Machine-learning estimates, not calculations

Q: What does surrogate r2SCAN+rVV10 give for the Pt3Si(11-1)/TiSb2(112) interface?
A: The ideal work of separation is 2.6 J/m2.

Q: What does surrogate r2SCAN+rVV10 give for the B6P(10-11)/MnO2(110) interface?
A: The ideal work of separation is 2.6 J/m2.

Task: estimate the surrogate r2SCAN+rVV10 result for the Zr(10-10)/Cr3C(011) interface.
Answer: ideal work of separation 4.5 J/m2

Task: estimate the surrogate r2SCAN+rVV10 result for Sc(0001)/YVO4(100) (remark: this method failed a lab check: a work of adhesion's change between two substrates).
Answer: ideal work of separation 3 J/m2